P3LaSe4 [I-42m] | ML-r2SCAN | maximum phonon gap width Δω_max 87 cm-1
Lu2BaO4 [Fd-3m, no. 227] | ML-r2SCAN | maximum phonon gap width Δω_max 37 cm-1
Mo2LuRbO8 [Pbcn, no. 60] | ML-r2SCAN | maximum phonon gap width Δω_max 260 cm-1
CaMoO4 (calcium molybdate) [P2/c, no. 13] | ML-r2SCAN | maximum phonon gap width Δω_max 57 cm-1
SnFe3Ge2 [P6/mmm, no. 191] | ML-r2SCAN | maximum phonon gap width Δω_max 0 cm-1
GaNa6As3 [P-1, no. 2] | ML-r2SCAN+rVV10 | maximum phonon gap width Δω_max 4 cm-1
In2CdNbLaBaO9 [P-1, no. 2] | ML-r2SCAN | maximum phonon gap width Δω_max 40 cm-1
BaGe(BO3)2 [R-3] | ML-r2SCAN | maximum phonon gap width Δω_max 228 cm-1
InAgRb2P2 [P21, no. 4] | ML-r2SCAN+rVV10 | maximum phonon gap width Δω_max 37 cm-1
C8K4MgO4 [P2/c, no. 13] | ML-r2SCAN+rVV10 | maximum phonon gap width Δω_max 501 cm-1
TiGe [Cmcm, no. 63] | ML-r2SCAN | maximum phonon gap width Δω_max 3 cm-1
ordered Al0.25Ga0.75N [P-43m, no. 215] | ML-r2SCAN | maximum phonon gap width Δω_max 100 cm-1
K2CoF5 [Pmmm] | ML-r2SCAN+U | maximum phonon gap width Δω_max 45 cm-1
CrAsO3 (chromium(III) arsenite) [Pnma, no. 62] | ML-r2SCAN+U | maximum phonon gap width Δω_max 16 cm-1
CeSeS [Cm, no. 8] | ML-r2SCAN | maximum phonon gap width Δω_max 17 cm-1
Ag2Si3O7 [Cmc21, no. 36] | ML-r2SCAN+U | maximum phonon gap width Δω_max 104 cm-1